Approximate values from a learned model for real and hypothetical materials:

According to ML-r2SCAN+rVV10, the BiSe₂ bilayer (remark: this method failed a lab check) has a work of adhesion of 0.338 J/m2.